Estimated by a model fitted to DFT

We ran ML-r2SCAN on nitrogen interstitial migration in 3C-SiC (q = +3) and found that its migration barrier is 2.47 eV. When a complex of the sodium interstitial and an aluminum substitutional on zirconium in monoclinic ZrO$_2$ is calculated with ML-HSE06 (remark: shallow levels aren't counted), the charge-state transition level (+/0) referenced to the VBM is 0.7 eV. We ran ML-predicted HSE06 on a complex of an iron substitutional on yttrium and a cadmium substitutional on yttrium in cubic Y$_2$O$_3$ (remark: shallow levels aren't counted) and found that its charge-state transition level (-/2-) under the CBM is 2.29 eV. We ran ML-HSE06 on a complex of a magnesium substitutional on molybdenum and a barium substitutional on molybdenum in 2H-MoS$_2$ (space group #194) and found that its pairing energy (Ba$_{\mathrm{Mo}}^{-}$ + Mg$_{\mathrm{Mo}}^{2-}$ -> (Ba$_{\mathrm{Mo}}$–Mg$_{\mathrm{Mo}}$)$^{3-}$, energy released on pairing) is 0.58 eV. We ran ML-predicted HSE06 on a complex of a phosphorus substitutional on lanthanum and a chlorine substitutional on oxygen in rhombohedral LaAlO$_3$ (space group #167) and found that its pairing energy (Cl$_{\mathrm{O}}^{+}$ + P$_{\mathrm{La}}^{0}$ -> (Cl$_{\mathrm{O}}$–P$_{\mathrm{La}}$)$^{+}$, energy released on pairing) is 0.8 eV. We ran ML-predicted r2SCAN on indium interstitial migration in fluorite-type CaF$_2$ (q = +1) and found that its migration barrier is 1.16 eV. We ran ML-predicted HSE06 on a complex of a niobium substitutional on aluminum and a nitrogen substitutional on oxygen in alpha-Al$_2$O$_3$ (remark: shallow levels aren't counted) and found that its charge-state transition level (-/2-) referenced to the VBM is 7.69 eV. When a complex of the manganese interstitial and aluminum at a substitutional site in c-Si is calculated with ML-predicted HSE06, the pairing energy (E$_F$ = E$_v$ + E$_g$/2, energy released on pairing) is 1.04 eV. When a complex of a silicon substitutional on strontium and a fluorine substitutional on oxygen in tetragonal SrTiO$_3$ is calculated with ML-HSE06 (remark: shallow levels aren't counted), the charge-state transition level (3+/+) referenced to the VBM is 3 eV. We ran surrogate HSE06 on a complex of a gallium interstitial and the chromium interstitial in β-Ga$_2$O$_3$ (remark: shallow levels aren't counted) and found that its charge-state transition level (4+/3+) referenced to the VBM is 2.44 eV. We ran ML-r2SCAN on Ni migration by the vacancy mechanism in CoSi2 (space group Fm-3m) (fluorite-type, on Co's site, paired with a vacancy of Co) and found that its migration barrier is 2.54 eV. When a complex of the nickel interstitial and a magnesium substitutional on aluminum in zinc-blende AlAs is calculated with estimated HSE06, the pairing energy (p-type limit, E$_F$ = E$_v$, energy released on pairing) is 1 eV. When a complex of the iron interstitial and a phosphorus substitutional on aluminum in wurtzite AlN (space group #186) is calculated with ML-estimated HSE06, the pairing energy (neutral pair from neutral constituents, energy released on pairing) is 1.31 eV. We ran surrogate HSE06 on Cl on O's site next to interstitial vanadium (V, which isn't a vacancy) in wurtzite ZnO (space group P63mc) and found that its pairing energy (n-type limit, E$_F$ = E$_c$, energy released on pairing) is -0.67 eV. When Al migration by the interstitial mechanism in ZrSiO4 (space group I41/amd) (zircon-type, charge +1) is calculated with ML-estimated HSE06, the migration barrier is 1.25 eV. When Sr on La's site next to Zn on La's site in hexagonal La2O3 (space group P-3m1) is calculated with surrogate HSE06, the pairing energy (Sr$_{\mathrm{La}}^{-}$ + Zn$_{\mathrm{La}}^{3-}$ -> (Sr$_{\mathrm{La}}$–Zn$_{\mathrm{La}}$)$^{4-}$, energy released on pairing) is -0.16 eV. We ran ML-predicted HSE06 on a complex of a beryllium substitutional on tungsten and a beryllium substitutional on tungsten in 2H-WS$_2$ (remark: shallow levels aren't counted) and found that its charge-state transition level (-/2-) referenced to the VBM is 0.66 eV. When a complex of the iron interstitial and a carbon substitutional on silicon in quartz (SiO$_2$) (space group #154) is calculated with ML-estimated HSE06, the pairing energy (C$_{\mathrm{Si}}^{0}$ + Fe$_{\mathrm{i}}^{+}$ -> (C$_{\mathrm{Si}}$–Fe$_{\mathrm{i}}$)$^{+}$, energy released on pairing) is 0.81 eV. We ran ML-estimated HSE06 on a complex of an yttrium substitutional on indium and an yttrium substitutional on indium in ZB InP and found that its pairing energy (Y$_{\mathrm{In}}^{0}$ + Y$_{\mathrm{In}}^{0}$ -> (Y$_{\mathrm{In}}$–Y$_{\mathrm{In}}$)$^{0}$, energy released on pairing) is -0.07 eV. When La on Ga's site next to O on N's site in wurtzite GaN (space group P63mc) is calculated with ML-HSE06, the pairing energy (n-type limit, E$_F$ = E$_c$, energy released on pairing) is 0.56 eV. When platinum interstitial migration in hexagonal BN (q = +2) is calculated with estimated r2SCAN, the migration barrier is 0.55 eV. We ran ML-predicted HSE06 on a complex of the iron interstitial and a strontium substitutional on tungsten in 2H-WSe$_2$ (space group #194) and found that its pairing energy (Sr$_{\mathrm{W}}^{-}$ + Fe$_{\mathrm{i}}^{+}$ -> (Sr$_{\mathrm{W}}$–Fe$_{\mathrm{i}}$)$^{0}$, energy released on pairing) is 1.55 eV. We ran ML-HSE06 on Mo on Ga's site next to interstitial O in zinc-blende GaAs (space group F-43m) and found that its pairing energy (Mo$_{\mathrm{Ga}}^{-}$ + O$_{\mathrm{i}}^{0}$ -> (Mo$_{\mathrm{Ga}}$–O$_{\mathrm{i}}$)$^{-}$, energy released on pairing) is 0.24 eV. When a complex of the iron interstitial and the chromium interstitial in monoclinic HfO$_2$ is calculated with ML-estimated HSE06, the pairing energy (Cr$_{\mathrm{i}}^{2+}$ + Fe$_{\mathrm{i}}^{+}$ -> (Cr$_{\mathrm{i}}$–Fe$_{\mathrm{i}}$)$^{3+}$, energy released on pairing) is -0.08 eV. When a complex of a silicon substitutional on tin and an arsenic substitutional on oxygen in cassiterite (SnO$_2$) is calculated with surrogate HSE06 (remark: shallow levels aren't counted), the charge-state transition level (+/0) referenced to the VBM is 2.1 eV. When a complex of the hydrogen interstitial and the cobalt interstitial in zinc-blende SiGe (space group #216) (atomically ordered alloy) is calculated with surrogate HSE06, the pairing energy (Co$_{\mathrm{i}}^{+}$ + H$_{\mathrm{i}}^{-}$ -> (Co$_{\mathrm{i}}$–H$_{\mathrm{i}}$)$^{0}$, energy released on pairing) is 0.85 eV. When a complex of the nitrogen interstitial and a sodium substitutional on germanium in rutile GeO$_2$ (space group #136) is calculated with ML-predicted HSE06, the pairing energy (p-type limit, E$_F$ = E$_v$, energy released on pairing) is 1.74 eV. When a complex of nitrogen on the oxygen site and a lutetium substitutional on silicon in sinoite (Si$_2$N$_2$O) is calculated with ML-estimated HSE06, the pairing energy (neutral pair from neutral constituents, energy released on pairing) is 0.91 eV. We ran estimated HSE06 on a complex of the hydrogen interstitial and a lutetium substitutional on gallium in monoclinic InGaZnO$_4$ (space group #10) (atomically ordered alloy) and found that its pairing energy (Lu$_{\mathrm{Ga}}^{0}$ + H$_{\mathrm{i}}^{+}$ -> (Lu$_{\mathrm{Ga}}$–H$_{\mathrm{i}}$)$^{+}$, energy released on pairing) is 0.22 eV. When B on Si's site next to I on N's site in β-Si3N4 (space group P63/m) is calculated with ML-estimated HSE06, the pairing energy (neutral pair from neutral constituents, energy released on pairing) is 4.5 eV. We ran surrogate r2SCAN on cobalt interstitial migration in cuprite Cu$_2$O (q = +1) and found that its migration barrier is 0.64 eV. We ran ML-predicted r2SCAN on iron interstitial migration in bixbyite Sc$_2$O$_3$ (q = +3) and found that its migration barrier is 1.46 eV.